Formula & Space group & Theory & Binding energy per atom relative to free atoms (SOC included) [eV per atom] \\
\hline
Hf3Pt2Ru & P4/mmm & ML-r2SCAN meta-GGA & 6.74 \\
orthorhombic HgTe4Zn3 & #26 & ML-r²SCAN+rVV10 & 2.27 \\
monoclinic AgF8Rb2 & #12 & ML-r2SCAN meta-GGA & 2.74 \\
KRb2Th3Cu3Po6Sb2 & P-1 & ML-r²SCAN+rVV10 & 3.63 \\
orthorhombic AuBiGeS3 & #63 & ML-r2SCAN meta-GGA & 3.15 \\
monoclinic LiRbTe3Zr & #11 & ML-r²SCAN+rVV10 & 3.69 \\
monoclinic Br3F6KRb2 & #12 & ML-r2SCAN meta-GGA & 2.69 \\
Ti3MnZnSn6Ir9 & C2/m & ML-r2SCAN meta-GGA & 5.17 \\
Nb4Cu18TcAg & Immm & ML-r2SCAN meta-GGA & 4.32 \\
tetragonal CGe2Mn2RhTi2 & #115 & ML-r2SCAN meta-GGA & 4.99 \\
monoclinic Ag3CuS2SeSn & #5 & ML-r2SCAN meta-GGA & 3.23 \\
orthorhombic GeP4Pd31Sn & #38 & ML-r2SCAN meta-GGA & 4.32 \\